{"formula": "BeAl2O4 (101) (olivine structure)–Ag (111) interface", "xc": "ML-r2SCAN+rVV10 with HSE06 band edges", "electron barrier [eV]": 4.8}
{"formula": "AgAsO3", "sg": "C2/m", "xc": "ML-r2SCAN", "static dielectric constant": 11}
{"formula": "Au6O11Te3", "sg": "P-3m1", "xc": "ML-r2SCAN+U", "shear modulus [GPa]": 15}
{"formula": "amorphous Ge11Te17Se72", "xc": "ML-r2SCAN+D3", "remark": "a learned potential made the glass", "estimated gap without tail states [eV]": 1.4}
{"formula": "GeLa6Sn2Te3", "sg": "Fm-3m", "xc": "ML-r2SCAN", "bulk modulus [GPa]": 52}
{"formula": "C15H19BO3S", "sg": "P-1", "xc": "ML-r2SCAN+rVV10", "mean electron effective mass [electron masses]": 7}
{"formula": "Mo5Si3/ZnO (000-1) interface", "xc": "ML-r2SCAN", "interface energy [J/m²]": 0.7}
{"formula": "CoNbRu4", "sg": "P4/mmm", "case": "(110)-oriented surface", "xc": "ML-r2SCAN", "work function [eV]": 4.6}
{"formula": "monolayer Bi2Te3 on Mo(100)", "xc": "ML-r2SCAN+rVV10", "unrelaxed work of separation [J/m²]": 3.9}
{"formula": "Ge3Nd2Pd6Sr3", "sg": "Pmmn", "case": "(001)-oriented surface", "xc": "ML-RPBE", "adsorption energy of O by RPBE [eV]": -1.0}
{"formula": "ordered Sn0.75Ge0.25O", "sg": "P4mm", "xc": "ML-r2SCAN", "hole mass [m_e]": 0.7}
{"formula": "NbPoRb3Se3", "sg": "R3m", "case": "(11-20)-oriented surface", "xc": "ML-r2SCAN+rVV10", "ionization potential [eV]": 3.6}
{"formula": "Ca5Sc5CN7", "sg": "P4/nmm", "xc": "ML-r2SCAN+rVV10", "formation energy [eV per atom]": -1.5}
{"formula": "NiAlO(AsO4)", "sg": "P-1", "case": "Ni migration by the vacancy mechanism, charge: 2, path: the easiest", "xc": "ML-r2SCAN+U on a learned potential's paths", "migration barrier [eV]": 1.9}
{"formula": "Ag2GeO3 (001) on Ba2ZrO4 (110)", "xc": "ML-r2SCAN+rVV10 with HSE06 band edges", "valence offset (film less substrate) [eV]": 0.5}
{"formula": "KCuSbO4", "sg": "Imma", "xc": "ML-r2SCAN", "hole mass [m_e]": 6}